Within ML-r2SCAN+rVV10, Cu(111) on Ga2O3(11−20) (corundum structure) (remark: this method failed a lab check) is found to have a Young–Dupré contact angle of 109 degrees. triclinic ZnCsSiGe2P5 [P1] was studied in ML-r2SCAN+rVV10, where its phonon contribution to the Helmholtz free energy (T = 50 K) equals 44 meV atom⁻¹. monoclinic ordered Y3PtTe1.5S0.5 [C2/m] was studied in ML-r2SCAN meta-GGA, where its estimated band-gap energy (incl. SOC) equals 0.0 eV. orthorhombic Li5Sc [Cmmm] was studied in ML-r2SCAN meta-GGA, where its bulk resistivity times mean free path along the axis where the product is largest equals 21 ×10⁻¹⁶ Ω m². IrBiSe [P213] was studied in ML-r2SCAN meta-GGA, where its elastic constant C12 equals 63 GPa. Within ML-r2SCAN+rVV10, monoclinic bismuth niobate [P2_1/c] is found to have an E_coh of 5.8 eV atom⁻¹. cubic RhMnSb [F-43m] was studied in ML-r2SCAN meta-GGA, where its charge-current spin polarization P_j equals 47 %. tetragonal Cu8Ba7GeO16 [I4mm] was studied in ML-r2SCAN+U, where its μ_0M_s equals 0.00 T.